Estimates for ideal, clean interfaces

{"formula": "cubic K2SnCl6 (100) deposited on cubic SrO (100)", "xc": "ML-estimated r²SCAN+rVV10", "work of separation [J m⁻²]": 0.28}